ML-r2SCAN with HSE06 band edges predicts that fluorine at the oxygen position in LN [R-3, no. 148] (in the growth limit that most favours this defect) (remark: further charges may be stable) has a formation energy with the Fermi level at midgap of -0.35 eV.
ML-DFT (r2SCAN) gives the (101) surface plane of Al2SeO6 [P42/mnm, no. 136] (from the bulk band edges) an E_vac − E_VBM of 7.38 eV.
ML-hybrid DFT (HSE06) predicts that oxygen at the fluorine position in potassium fluorohafnate [P-62m, no. 189] (remark: further charges may be stable) has a trap level E_t − E_v (1-/0) of 4.29 eV.
ML-r2SCANh gives Na6O(AsO4)I [F-43m] (remark: without LO-TO splitting) a maximum zone-center phonon frequency (no LO-TO splitting) of 807 cm⁻¹.
ML-r2SCAN+rVV10 predicts that the (100) surface plane of Cd2SiTe4 [P-42m, no. 111] has a surface energy per unit area of 0.42 J m-2.
ML-r2SCAN+rVV10 gives C12H12F3NO3Se [P1, no. 1] a conduction-band effective mass of 6.4 m_0.
ML-r2SCAN with HSE06's shift gives amorphous Si52Ba33Y15 oxynitride with 55% N (remark: a learned potential made the glass; this method failed a lab check) an estimated band gap energy by the Tauc method of 3.68 eV.
ML-hybrid DFT (HSE06) gives the (001) surface plane of TaIn3O7 [Cmcm, no. 63] (from the bulk band edges) an E_vac − E_VBM of 7.39 eV.
ML-DFT (r2SCAN) predicts that a W3Ga/a-SiO2 gate stack (remark: a learned potential made the glass; this method failed a lab check) has an EWF of 4.31 eV.
ML-DFT (r2SCAN) predicts that Ca2CuP2O8 [C2/m, no. 12] has a rigidity modulus of 31.2 GPa.
ML-DFT (r2SCAN) predicts that the (001) surface plane of SnNb2PaH6 [I4/mmm, no. 139] has a surface energy per unit area of 1.02 J m-2.
ML-DFT (r2SCAN) predicts that Ga13ReBi13As27 [P3] has an electronic contribution to the dielectric constant from r2SCAN of 16.0.